Estimates for ideal, clean interfaces

Task: estimate the ML-r²SCAN+rVV10 result for Im-3m Ir3Ge7(100) on P63/mmc SrAgP(10-10) (remark: this method failed a lab check: work of separation).
Answer: work of separation 1.6 J/m²

Q: What does ML-r²SCAN+rVV10 give for the Os (0001) (P6_3/mmc)/OsSi (100) (P2_13) interface (remark: this method failed a lab check: work of separation)?
A: The work of separation is 5.1 J/m².

Task: estimate the ML-r²SCAN+rVV10 result for the ZnSiAs2 (101) (I-42d)/Bi2O2Se (101) (I4/mmm) interface.
Answer: work of separation 0.5 J/m²

Task: estimate the ML-r²SCAN+rVV10 result for Bi(0001) on ReO3(110) (rhenium trioxide structure) (remark: this method has passed no lab check, and failed one on pairs that react).
Answer: work of separation 0.4 J/m²

Q: What does ML-r²SCAN+rVV10 give for the Sr2NI (0001) (R-3m)/CaZn2As2 (0001) (P-3m1) interface?
A: The work of separation is 0.2 J/m².

Q: What does ML-r²SCAN+rVV10 give for I4/m Ti5Se4(110) on Im-3m Ta(110)?
A: The work of separation is 2.4 J/m².

Q: What does ML-r²SCAN+rVV10 give for the Si (111) (Fd-3m)/Na2Te (111) (Fm-3m) interface?
A: The work of separation is 0.6 J/m².

Task: estimate the ML-r²SCAN+rVV10 result for P63/mcm Ti5Si3(10-10) on Fm-3m Au(111).
Answer: work of separation 3.7 J/m²